| compound | space group | system | method | remark | result |
|---|---|---|---|---|---|
| Hf4GeSiC2 | P-6m2 | - | ML-r2SCAN | - | Young's modulus 270 GPa |
| Zn12Hf | I4/mmm | - | ML-r2SCAN | - | states at the Fermi level 0.197 per eV per atom |
| Mg2CoTe3 | Cc | Co on Te's site, in the growth that favours it most | ML-r²SCAN+rVV10 with HSE06 band edges | further charges may be stable | formation energy with Fermi level at valence band top (charge +2) 1.74 eV |
| Mg23Y6Sb | Fm-3m | - | ML-r2SCAN | - | formation energy with spin-orbit coupling -0.18 eV/atom |
| CsU2RuO8 | Pnma | - | ML-HSE06 | - | estimated least direct gap 1.92 eV |
| TiC | Fm-3m | - | ML-r2SCAN | - | zero point energy 83 meV/atom |
| AcYbS3 | Cmcm | - | ML-r2SCAN | - | volume 25.2 Å³/atom |
| Sr4SbSe2Br | R3c | - | ML-r²SCAN+rVV10 shifted to the HSE06 gap | - | refractive index at 589 nm 2.70 |
| BiYO2Se | P21/m | - | ML-r²SCAN + SOC | - | valence spin splitting coefficient α 0.0000 eV Å |
| Hf4SrSe8 | R-3m | - | ML-r2SCAN | - | transverse sound speed 2.02 km/s |
| PaLaGe2B2CN | P-4m2 | - | ML-r2SCAN | - | interband ε2 (2 eV) 15.7 |
| Be(0001) on V-ended SrVO3(001) (cubic perovskite structure) | - | - | ML-r²SCAN+rVV10 | this method failed a lab check | contact angle 105 degrees |